Surrogate-model predictions

ML-HSE06 predicts that the nearest-neighbour pair of a vacancy left by a missing Hf atom and the Al_Hf substitutional defect in Hf0.5Zr0.5O2 in hafnia's polar orthorhombic form, with Hf and Zr in alternate (001) planes (remark: shallow levels aren't counted) has an energy of the -1/-3 transition above the valence band top of 1.88 eV.

ML-estimated HSE06 predicts that the nearest-neighbour configuration of one C atom in place of a host Al atom and Be on the Al sublattice in alpha-Al2O3 (R-3c) (remark: shallow levels aren't counted) has a E(+3/+2) − E_VBM of 0.04 eV.

surrogate HSE06 predicts that a nearest-neighbor pair of an extra, interstitial K atom and a missing Hf atom in HfO2 (Pca21) (remark: shallow levels aren't counted) has a +1/-1 thermodynamic level (from VBM) of 1.46 eV.

estimated HSE06 predicts that a nearest-neighbor pair of a Mn_i interstitial and a vacancy on the silicon site in silicon (remark: shallow levels aren't counted) has a transition level above valence band (+1/0) of 0.36 eV.

ML-predicted HSE06 gives a nearest-neighbor pair of an O interstitial and a Sn atom occupying a B site in BN (F-43m) (remark: shallow levels aren't counted) a +1/-1 thermodynamic level (from VBM) of 3.04 eV.

surrogate HSE06 predicts that Lu on Si's site next to interstitial O in alpha-quartz SiO2 (P3221) (remark: shallow levels aren't counted) has a (0/-1) level measured from the valence band maximum of 2.82 eV.

estimated HSE06 predicts that substitutional As on the Se site paired with Al occupying one W site at nearest-neighbour distance in 2H-WSe2 (P63/mmc) (remark: shallow levels aren't counted) has a E(-1/-2) − E_VBM of 0.71 eV.

ML-HSE06 gives the Ag_Si-Zn_C pair in 4H-SiC (remark: shallow levels aren't counted) a -3/-4 ionization level above the VBM of 3.04 eV.

ML-HSE06 predicts that the first-neighbour pair formed by substitutional Br on the N site and B at a site normally held by Ga in α-GaN (remark: shallow levels aren't counted) has a position of the +2/0 level above the VBM of 2.83 eV.

ML-HSE06 predicts that As occupying one Ga site immediately neighbouring the In-on-Ga substitution in zinc-blende GaAs (remark: shallow levels aren't counted) has a +2/+1 level, VBM-referenced of 0.46 eV.

ML-HSE06 predicts that the 1NN complex of an interstitial Fe atom with N on the P sublattice in zinc-blende GaP (F-43m) (remark: shallow levels aren't counted) has a +1/0 ionization level above the VBM of 1.09 eV.

ML-estimated HSE06 gives interstitial Fe next to interstitial K in C (Fd-3m) (remark: shallow levels aren't counted) a ε(+1/0) referenced to the valence band edge of 3.48 eV.

ML-HSE06 gives Cl replacing an O atom beside an As_Zr substitution in monoclinic ZrO2 (P21/c) (remark: shallow levels aren't counted) a position of the -2/-4 level above the VBM of 5.14 eV.

estimated HSE06 gives Y occupying one Ga site as a nearest neighbour of the Be_Ga substitutional defect in β-Ga2O3 (remark: shallow levels aren't counted) a transition level for 0/-1 relative to the VBM of 1.24 eV.

estimated HSE06 predicts that Ge on Al's site next to Sn on Al's site in wurtzite AlN (remark: shallow levels aren't counted) has a ε(0/-2) − E_V of 4.92 eV.

ML-predicted HSE06 gives Sn on La's site next to interstitial K in rhombohedral LaAlO3 (remark: shallow levels aren't counted) a (+2/0) level measured from the valence band maximum of 3.68 eV.

ML-estimated HSE06 gives a nearest-neighbor pair of La substituting for Sr and C in place of one Ti atom in tetragonal SrTiO3 (I4/mcm) (remark: shallow levels aren't counted) a +2/+1 level, VBM-referenced of 0.47 eV.